{"formula": "Ge2ON2", "sg": "Cmc21, #36", "case": "point defect Pd_Ge", "xc": "ML-r2SCAN with HSE06 band edges", "remark": "further charges may be stable", "ε(0/-1) − Ev [eV]": 2.4}
{"formula": "CaZrO3", "sg": "Pnma", "case": "V on Ca's site", "xc": "ML-r2SCAN with HSE06 band edges", "remark": "further charges may be stable", "ε(0/-1) − Ev [eV]": 4.8}
{"formula": "AlAsO4", "sg": "P3121", "case": "C on O's site", "xc": "ML-HSE06 hybrid DFT", "remark": "further charges may be stable", "ε(0/-1) − Ev [eV]": 4.9}
{"formula": "SrSnTeO6", "sg": "P312, #149", "case": "point defect Co_Sn", "xc": "ML-DD-RSH-CAM", "remark": "further charges may be stable", "ε(0/-1) − Ev [eV]": 3.6}
{"formula": "Li3NbSe4", "sg": "P-43m, #215", "case": "point defect Se_i", "xc": "ML-r2SCAN+rVV10 with HSE06 band edges", "remark": "further charges may be stable", "ε(0/-1) − Ev [eV]": 2.6}
{"formula": "Ba3PbF8", "sg": "I4/mmm, #139", "case": "point defect F_i", "xc": "ML-r2SCAN with HSE06 band edges", "remark": "further charges may be stable", "ε(0/-1) − Ev [eV]": 1.4}
{"formula": "TiSiO4", "sg": "F-43m, #216", "case": "point defect Nb_Ti", "xc": "ML-r2SCAN with HSE06 band edges", "remark": "further charges may be stable", "ε(0/-1) − Ev [eV]": 5.6}
{"formula": "ScAlN2", "sg": "Pmc21, #26", "case": "point defect Si_Al", "xc": "ML-HSE06 hybrid DFT", "remark": "further charges may be stable", "ε(0/-1) − Ev [eV]": 4.1}
{"formula": "NbS3", "sg": "P21/c, #14", "case": "point defect P_S", "xc": "ML-HSE06 hybrid DFT", "remark": "further charges may be stable", "ε(0/-1) − Ev [eV]": 0.9}
{"formula": "NdMoO4Cl", "sg": "P-1, #2", "case": "point defect V_O", "xc": "ML-r2SCAN with HSE06 band edges", "remark": "further charges may be stable; 4f levels left out", "ε(0/-1) − Ev [eV]": 3.8}
{"formula": "baghdadite (Ca3ZrSi2O9)", "case": "point defect Li_Ca", "xc": "ML-HSE06 hybrid DFT", "remark": "further charges may be stable", "ε(0/-1) − Ev [eV]": 0.8}
{"formula": "Ag2ZnSiTe4", "sg": "I-4, #82", "case": "point defect Mg_Si", "xc": "ML-HSE06 hybrid DFT", "remark": "further charges may be stable", "ε(0/-1) − Ev [eV]": 0.1}
{"formula": "BaTeO3", "sg": "P4bm", "case": "interstitial O", "xc": "ML-HSE06 hybrid DFT", "remark": "further charges may be stable", "ε(0/-1) − Ev [eV]": 2.0}
{"formula": "Er3CuSnS7", "sg": "P63, #173", "case": "point defect Ga_Sn", "xc": "ML-HSE06 hybrid DFT", "remark": "further charges may be stable; 4f levels left out", "ε(0/-1) − Ev [eV]": 0.2}
{"formula": "MgSeO4", "sg": "Cmcm, #63", "case": "point defect Ag_Mg", "xc": "ML-DD-RSH-CAM", "remark": "further charges may be stable", "ε(0/-1) − Ev [eV]": 4.6}
{"formula": "PtSeO3", "sg": "P21/m, #11", "case": "point defect V_O", "xc": "ML-r2SCAN+rVV10 with HSE06 band edges", "remark": "further charges may be stable", "ε(0/-1) − Ev [eV]": 2.3}
{"formula": "ZnTl2F8", "sg": "P21/c", "case": "F vacancy", "xc": "ML-HSE06 hybrid DFT", "remark": "further charges may be stable", "ε(0/-1) − Ev [eV]": 3.3}
{"formula": "CdSiAs2", "sg": "I-42d", "case": "As vacancy", "xc": "ML-r2SCAN with HSE06 band edges", "remark": "further charges may be stable", "ε(0/-1) − Ev [eV]": 0.5}
{"formula": "kesterite Ag2ZnSiSe4", "case": "point defect Li_Zn", "xc": "ML-r2SCAN with HSE06 band edges", "remark": "further charges may be stable", "ε(0/-1) − Ev [eV]": 0.1}
{"formula": "BaZr2Ti4O13", "sg": "C2/m, #12", "case": "point defect V_Zr", "xc": "ML-DD-RSH-CAM", "remark": "further charges may be stable", "ε(0/-1) − Ev [eV]": 2.4}
{"formula": "AgIn5Se8", "sg": "P-42m", "case": "Cu on In's site", "xc": "ML-r2SCAN+rVV10 with HSE06 band edges", "remark": "further charges may be stable", "ε(0/-1) − Ev [eV]": 0.4}
{"formula": "W3Te2Se4", "sg": "P-6m2", "case": "V on W's site", "xc": "ML-HSE06 hybrid DFT", "remark": "further charges may be stable", "ε(0/-1) − Ev [eV]": 0.2}
{"formula": "TiZrO4", "sg": "Cmmm, #65", "case": "point defect Ti_i", "xc": "ML-DD-RSH-CAM", "remark": "further charges may be stable", "ε(0/-1) − Ev [eV]": 4.4}
{"formula": "Ba2GeS2Se2", "sg": "P1, #1", "case": "point defect Ga_Ge", "xc": "ML-HSE06 hybrid DFT", "remark": "further charges may be stable", "ε(0/-1) − Ev [eV]": 0.6}
{"formula": "SrMg3SiN4", "sg": "I41/a", "case": "O on N's site", "xc": "ML-r2SCAN with HSE06 band edges", "remark": "further charges may be stable", "ε(0/-1) − Ev [eV]": 3.6}
{"formula": "Sn2P2Se6", "sg": "P21/c", "case": "N on Se's site", "xc": "ML-HSE06 hybrid DFT", "remark": "further charges may be stable", "ε(0/-1) − Ev [eV]": 0.1}
{"formula": "BaMgAsF", "sg": "P4/nmm", "case": "Li on Ba's site", "xc": "ML-r2SCAN with HSE06 band edges", "remark": "further charges may be stable", "ε(0/-1) − Ev [eV]": 0.1}
{"formula": "AgNpTeO6", "sg": "P-31c, #163", "case": "point defect Si_Np", "xc": "ML-DD-RSH-CAM", "remark": "further charges may be stable", "ε(0/-1) − Ev [eV]": 1.9}
{"formula": "ZnBe3Te4", "sg": "P-43m", "case": "N on Te's site", "xc": "ML-r2SCAN with HSE06 band edges", "remark": "further charges may be stable", "ε(0/-1) − Ev [eV]": 0.1}
{"formula": "RbZn2(BO3)Cl2", "sg": "R32, #155", "case": "point defect Li_Zn", "xc": "ML-r2SCAN with HSE06 band edges", "remark": "further charges may be stable", "ε(0/-1) − Ev [eV]": 1.8}
{"formula": "HfGeS4", "sg": "Cmc21, #36", "case": "point defect O_S", "xc": "ML-HSE06 hybrid DFT", "remark": "further charges may be stable", "ε(0/-1) − Ev [eV]": 1.8}
{"formula": "SrZr4(PO4)6", "sg": "R-3", "case": "Nb on Zr's site", "xc": "ML-HSE06 hybrid DFT", "remark": "further charges may be stable", "ε(0/-1) − Ev [eV]": 5.0}